Estimates for ideal, clean interfaces

{"compound": "Ir₄Si₅(001)/Ru₂Si(100)", "method": "ML-estimated r2SCAN+rVV10", "work of separation W_sep [J/m^2]": 4.85}
{"compound": "YbIn(100)/Ta₂N(0001)", "method": "ML-estimated r2SCAN+rVV10", "work of separation W_sep [J/m^2]": 3.25}
{"compound": "MoGe₂(001)/V₅Si₃(110)", "method": "ML-estimated r2SCAN+rVV10", "work of separation W_sep [J/m^2]": 4.2}
{"compound": "diamond-type C(111)/Na(110) interface", "method": "ML-estimated r2SCAN+rVV10", "remark": "this method failed its lab check", "work of separation W_sep [J/m^2]": 0.88}
{"compound": "Fm-3m ThN(111) on Cmcm ZrSi(001)", "method": "ML-estimated r2SCAN+rVV10", "work of separation W_sep [J/m^2]": 2.69}
{"compound": "NbAu₂(101̄1)/Zr₃Te(110)", "method": "ML-estimated r2SCAN+rVV10", "work of separation W_sep [J/m^2]": 3.75}
{"compound": "Ti₅Te₄(110)/SrBi₂O₄(100)", "method": "ML-estimated r2SCAN+rVV10", "remark": "this method failed a lab check: work of separation", "work of separation W_sep [J/m^2]": 0.32}
{"compound": "Sr₄As₂O(101)/GaF₃(0001)", "method": "ML-estimated r2SCAN+rVV10", "work of separation W_sep [J/m^2]": 2.33}
{"compound": "WTe₂(001)/Cs₂GeF₆(111)", "method": "ML-estimated r2SCAN+rVV10", "remark": "this method failed a lab check: work of separation", "work of separation W_sep [J/m^2]": 0.19}
{"compound": "Pnnm FeP2(101) on Fd-3m MgAl2O4(100)", "method": "ML-estimated r2SCAN+rVV10", "work of separation W_sep [J/m^2]": 1.77}
{"compound": "Er(0001)/RbPrSe₂(101̄4)", "method": "ML-estimated r2SCAN+rVV10", "remark": "this method failed a lab check: work of separation", "work of separation W_sep [J/m^2]": 1.09}
{"compound": "Pm-3m NiAl(110) on I4/m Ga2Te5(121)", "method": "ML-estimated r2SCAN+rVV10", "remark": "this method failed a lab check: work of separation", "work of separation W_sep [J/m^2]": 1.34}
{"compound": "P4mm PbTiO3(210) on Fm-3m Rb2Te(110)", "method": "ML-estimated r2SCAN+rVV10", "work of separation W_sep [J/m^2]": 0.83}
{"compound": "NaCl(110)/Ce(001) interface", "method": "ML-estimated r2SCAN+rVV10", "remark": "this method failed a lab check: a work of adhesion's change between two substrates", "work of separation W_sep [J/m^2]": 0.64}
{"compound": "Pd(100)/Ni₃Sn₄(201̄)", "method": "ML-estimated r2SCAN+rVV10", "work of separation W_sep [J/m^2]": 3.28}
{"compound": "Cs(111)/SrCaSn(001)", "method": "ML-estimated r2SCAN+rVV10", "remark": "this method failed a lab check: work of separation", "work of separation W_sep [J/m^2]": 0.44}
{"compound": "NbSi₂(101̄1)/SrWO₄(112)", "method": "ML-estimated r2SCAN+rVV10", "remark": "this method failed a lab check: work of separation", "work of separation W_sep [J/m^2]": 0.99}
{"compound": "P213 PtAl(111) on P-31m InSiTe3(0001)", "method": "ML-estimated r2SCAN+rVV10", "remark": "this method failed a lab check: work of separation", "work of separation W_sep [J/m^2]": 1.53}
{"compound": "LaRh(111)/TaP(001)", "method": "ML-estimated r2SCAN+rVV10", "work of separation W_sep [J/m^2]": 3.28}
{"compound": "Rb₂ZnCl₄(001)/BaGeO₃(001)", "method": "ML-estimated r2SCAN+rVV10", "work of separation W_sep [J/m^2]": 0.45}
{"compound": "AuSn(101̄0)/SnO(001)", "method": "ML-estimated r2SCAN+rVV10", "remark": "this method failed a lab check: work of separation", "work of separation W_sep [J/m^2]": 0.4}
{"compound": "TiAl₃(001)/SnTe(110)", "method": "ML-estimated r2SCAN+rVV10", "remark": "this method failed a lab check: work of separation", "work of separation W_sep [J/m^2]": 1.5}
{"compound": "TaTe₂(201̄)/YOF(0001)", "method": "ML-estimated r2SCAN+rVV10", "remark": "this method failed a lab check: work of separation", "work of separation W_sep [J/m^2]": 0.35}
{"compound": "Ir(110)/CrB₄(101)", "method": "ML-estimated r2SCAN+rVV10", "work of separation W_sep [J/m^2]": 4.57}
{"compound": "AlF₃(011̄2)/LiOH(001)", "method": "ML-estimated r2SCAN+rVV10", "work of separation W_sep [J/m^2]": 0.17}
{"compound": "UO₃(110)/LaRhO₃(001)", "method": "ML-estimated r2SCAN+rVV10", "work of separation W_sep [J/m^2]": 2.59}
{"compound": "Ba₃SnO(100)/Cu₃NbSe₄(110)", "method": "ML-estimated r2SCAN+rVV10", "remark": "this method failed a lab check: work of separation", "work of separation W_sep [J/m^2]": 1.47}
{"compound": "VNi₃(112)/BaGeF₆(011̄2)", "method": "ML-estimated r2SCAN+rVV10", "remark": "this method failed a lab check: work of separation", "work of separation W_sep [J/m^2]": 0.75}
{"compound": "Ag₃Sn(021)/SnO₂(101)", "method": "ML-estimated r2SCAN+rVV10", "remark": "this method failed a lab check: work of separation", "work of separation W_sep [J/m^2]": 1.16}
{"compound": "P6/mmm TiB2(0001) on R-3c Ti2O3(0001)", "method": "ML-estimated r2SCAN+rVV10", "work of separation W_sep [J/m^2]": 3.71}
{"compound": "P42/mnm SnO2(100) on Pmn21 Cu2HgSiSe4(110)", "method": "ML-estimated r2SCAN+rVV10", "work of separation W_sep [J/m^2]": 0.3}
{"compound": "Os(0001)/W₂C(010)", "method": "ML-estimated r2SCAN+rVV10", "work of separation W_sep [J/m^2]": 5.66}